Task: estimate the ML-DFT (PBEsol) result for a (110)-oriented NiCuZnAl surface in F-43m.
Answer: workfunction 4.86 eV

Task: estimate the ML-r2SCAN+rVV10 result for a (211)-oriented Hf3TiV4Sb4 surface in I-43m.
Answer: workfunction 3.91 eV

Task: estimate the ML-DFT (r2SCAN) result for the (010) surface of Rh2In3Sb in Fmm2.
Answer: workfunction 4.33 eV

Q: What does ML-r2SCAN+rVV10 give for the (01-12) surface of CaMg2Sn2 in P-3m1?
A: The workfunction is 3.82 eV.